Estimates, from a fitted model

For each compound: ML-estimated Debye temperature θ_D [kelvins]; ML-estimated thermal conductivity [W/(m K)]
Sr₂Sn₅Ga₃ 210 16.4
TePdH₅C₆ 210 2.96
CaGeP 350 13.9
hexagonal CeGa₂Ir₃ (P6/mmm) 310 13.9
NiSn₄ 230 30.2
ZnBiSeO 210 1.20
NaLuNO₃F₃ 290 1.37
tetragonal ErNbFe₁₁ (I4/mmm) 390 13.3
CuGa0.96In0.04Te2 230 5.3
Ag₈SiO₆ 190 1.07
Hf₂SnB 310 30.8
Rh2.31Mn0.69 420 46.0
Ni₀.₁₇Au₀.₈₃ 190 106
La₅In₃Cu 180 1.05
Ca₉Zr₃Sb₃WN₉ 360 2.69
HfSi₄Ti₂ 540 20.1
LiScSe 370 7.3
Nd₃MnSb₅ 210 6.6
HfZr₃Bi₅ 200 2.51
cubic SrMgCu₄ (F4̄3m) 270 59
Ti₃Al₀.₂Ga₀.₈ 440 6.5
CoSBr 220 4.77
cubic BaBe₃Ru₄S₁₂ (Im3̄) 350 2.15
GdNi₂.₅Al₀.₅ 290 15.5
CdLuNi4 310 27.8
tetragonal BaTl₂P₂ (I4/mmm) 180 2.54
GdGeIr₂C 240 9.7
LaSiAu 260 5.9
LiAl₇Sn₃Fe₃ 390 10.8
Ti0.73Pb0.27O2 530 4.50
Mn₃Ge₀.₉₈Si₀.₀₂ 390 8.9
Cs₄AlAgPb₂O₈ 190 0.86